# Properties predicted by machine learning for possibly hypothetical materials (not first-principles results)

Calculations on zirconium manganese arsenide (ZrMnAs) in Pnma with ML-r²SCAN yield a formation energy from the elements of -0.89 eV/atom.

With ML-r²SCAN, we obtain for Ca2InAsN4 in Pmn21 a formation energy from the elements of -0.56 eV/atom.

With ML-r²SCAN+rVV10, we obtain for indium gallium cobalt sulfide (InGa$_{2}$CoS$_{6}$) in P321 a formation energy from the elements of -0.68 eV/atom.

With ML-r²SCAN, we obtain for CsBeVS3 in R3m a formation energy from the elements of -1.25 eV/atom.

With ML-r²SCAN, we obtain for Lu15Ga19Ir14 in R3m a formation energy from the elements of -0.88 eV/atom.

Calculations on potassium copper bromide (K$_{3}$Cu$_{3}$Br$_{8}$) in C2/c with ML-r²SCAN+rVV10 yield a formation energy from the elements of -1.07 eV/atom.

Calculations on O$_{2}$RhF$_{5}$ in Immm with ML-r²SCAN+rVV10 yield a formation energy from the elements of -1.18 eV/atom.

Calculations on Ga$_{3}$Zn$_{2}$Pt$_{3}$ZrK in P4/nmm with ML-r²SCAN+rVV10 yield a formation energy from the elements of -0.61 eV/atom.

Calculations on bismuth cobalt selenide (BiCoSe) in Imm2 with ML-r²SCAN yield a formation energy from the elements of -0.08 eV/atom.

Calculations on rubidium lithium neptunium sulfide (Rb$_{2}$LiNp$_{3}$S$_{8}$) in P1 with ML-r²SCAN+rVV10 yield a formation energy from the elements of -1.67 eV/atom.

Calculations on In$_{16}$Ag$_{16}$BaC$_{16}$O$_{15}$ in P2 with ML-HSEsol yield a formation energy from the elements of -0.57 eV/atom.

With ML-r²SCAN, we obtain for CrNi2Mo4Se4S2 in P4/mmm a formation energy from the elements of -0.52 eV/atom.